Estimates, from a fitted model

Columns: ML-estimated band gap [electronvolts]; ML-estimated thermal conductivity [W/(m K)]
TiGeTe<sub>4</sub> (Cmc2<sub>1</sub>, no. 36) = 0.31, 1.03
YbP<sub>0.92</sub>As<sub>0.08</sub>O<sub>4</sub> = 4.34, 4.83
BaNa<sub>2</sub>S<sub>2</sub> = 3.68, 3.20
Hg<sub>0.6</sub>Ba<sub>0.4</sub>S = 1.92, 0.497
Mn<sub>0.92</sub>Mg<sub>0.08</sub>Ta<sub>2</sub>O<sub>7</sub> = 2.34, 3.03
SnLiB<sub>6</sub> = 1.85, 17.3
PdMgBa<sub>3</sub>O<sub>6</sub> = 2.26, 1.65
CsSnCl<sub>0.28</sub>Br<sub>2.72</sub> = 1.85, 0.458
Bi<sub>2</sub>AlO<sub>4</sub>F = 3.32, 1.68
Ag<sub>2</sub>Cs<sub>2</sub>GeS<sub>4</sub> = 2.98, 0.475
YNaAs<sub>2</sub>O<sub>7</sub> = 5.07, 2.66
CsPdBi<sub>0.25</sub>Pb<sub>0.75</sub> = 0.40, 0.76
PbBi<sub>1.03</sub>Sb<sub>0.97</sub>Te<sub>4</sub> = 0.19, 0.91
GeCuRhS4 (Imma) = 0.96, 2.44
SmLiSiS<sub>4</sub> = 3.41, 1.26
Al<sub>2</sub>AgPSe<sub>2</sub> = 2.43, 1.22
Co0.5Ni0.5TiO3 = 2.26, 3.63
Rh0.25Cr0.75SbSe4 = 0.57, 1.38
HgTiGeSe<sub>4</sub> = 0.92, 0.57
GdTeBr = 2.08, 1.28
H2CdSiS4 = 3.74, 1.75
Ca2MgP2 = 2.07, 2.96
K2Dy4MgZrS10 = 2.32, 1.20
LiEuF<sub>3</sub> = 3.72, 2.85